Estimates for ideal, clean interfaces

{"compound": "hexagonal Ru (0001)/scheelite-type SrZnF₄ (101) stack", "method": "ML-estimated r²SCAN+rVV10", "remark": "this method failed a lab check: work of separation", "work of separation (WoS) [J/m²]": 0.99}
{"compound": "tetragonal Bi₂O₂Se (101)/antifluorite Li₂O (111) stack", "method": "ML-estimated r²SCAN+rVV10", "work of separation (WoS) [J/m²]": 0.57}
{"compound": "Al (111)–polar orthorhombic hafnia-type ZrO₂ (210) interface", "method": "ML-estimated r²SCAN+rVV10", "remark": "this method failed a lab check: a work of adhesion's change between two substrates", "interfacial cleavage energy [J/m²]": 1.29}
{"compound": "Ce (111)–Ni₂Si (101) interface", "method": "ML-estimated r²SCAN+rVV10", "remark": "this method has passed no lab check, and failed one on pairs that react", "interfacial cleavage energy [J/m²]": 3.43}
{"compound": "β-W (110)/CsCl-type TmTl (110) stack", "method": "ML-estimated r²SCAN+rVV10", "work of separation (WoS) [J/m²]": 3.35}
{"compound": "P6222 TaGe2(0001) on Ibam V6Si5(110)", "method": "ML-estimated r²SCAN+rVV10", "work of separation (WoS) [J/m²]": 3.4}
{"compound": "tetragonal AlInAs₂ (112) [zincblende (110)]/cubic InP (110) stack", "method": "ML-estimated r²SCAN+rVV10", "work of separation (WoS) [J/m²]": 1.69}
{"compound": "Cmcm NiB(111) on Ia-3 La2O3(110)", "method": "ML-estimated r²SCAN+rVV10", "remark": "this method failed a lab check: work of separation", "work of separation (WoS) [J/m²]": 0.88}
{"compound": "tetragonal Mo₅Ge₃ (110)/rhombohedral LiPb (01-12) stack", "method": "ML-estimated r²SCAN+rVV10", "work of separation (WoS) [J/m²]": 1.86}
{"compound": "hexagonal Hf₂S (0001)/fcc Au (110) stack", "method": "ML-estimated r²SCAN+rVV10", "work of separation (WoS) [J/m²]": 4.12}
{"compound": "tetragonal Pd₄S (110)/monoclinic SrGeO₃ (11-1) stack", "method": "ML-estimated r²SCAN+rVV10", "remark": "this method failed a lab check: work of separation", "work of separation (WoS) [J/m²]": 0.99}
{"compound": "R32 Ni3S2(01-12) on I41/amd Sn(110)", "method": "ML-estimated r²SCAN+rVV10", "work of separation (WoS) [J/m²]": 2.07}
{"compound": "P63/mmc Ti(0001) on R-3m RbDyO2(10-14)", "method": "ML-estimated r²SCAN+rVV10", "remark": "this method failed a lab check: work of separation", "work of separation (WoS) [J/m²]": 1.89}
{"compound": "monoclinic Pt₃Si (11-1)/tetragonal Hf₂Si (001) stack", "method": "ML-estimated r²SCAN+rVV10", "work of separation (WoS) [J/m²]": 5.05}
{"compound": "ilmenite-type CaSnO₃ (0001)/hexagonal K₃P (0001) stack", "method": "ML-estimated r²SCAN+rVV10", "work of separation (WoS) [J/m²]": 1.29}
{"compound": "I4/mcm Fe2B(001) on Pnma IrGe(001)", "method": "ML-estimated r²SCAN+rVV10", "work of separation (WoS) [J/m²]": 3.35}
{"compound": "cubic LiBr (100)/orthorhombic Na₃AgO₂ (001) stack", "method": "ML-estimated r²SCAN+rVV10", "work of separation (WoS) [J/m²]": 0.38}
{"compound": "orthorhombic InS (100)/cubic ZnSe (110) stack", "method": "ML-estimated r²SCAN+rVV10", "work of separation (WoS) [J/m²]": 0.61}
{"compound": "L12 ScRh₃ (111)/rhombohedral Ti₅Al₂C₃ (0001) stack", "method": "ML-estimated r²SCAN+rVV10", "work of separation (WoS) [J/m²]": 4.96}
{"compound": "cubic KHgF₃ (100)/TiO₂ (100) [P4₂/mnm] stack", "method": "ML-estimated r²SCAN+rVV10", "work of separation (WoS) [J/m²]": 1.43}
{"compound": "tetragonal TiH₂ (101)/trigonal Ta₂C (10-10) stack", "method": "ML-estimated r²SCAN+rVV10", "work of separation (WoS) [J/m²]": 4.68}
{"compound": "Cmcm YGe3(010) on P-3m1 CaZn2As2(10-11)", "method": "ML-estimated r²SCAN+rVV10", "remark": "this method failed a lab check: work of separation", "work of separation (WoS) [J/m²]": 1.44}
{"compound": "cubic Fe₃O₄ (110)/hexagonal Mg (0001) stack", "method": "ML-estimated r²SCAN+rVV10", "work of separation (WoS) [J/m²]": 1.51}
{"compound": "α-Al (111)/cubic BN (110) stack", "method": "ML-estimated r²SCAN+rVV10", "remark": "this method failed a lab check: work of separation", "work of separation (WoS) [J/m²]": 1.16}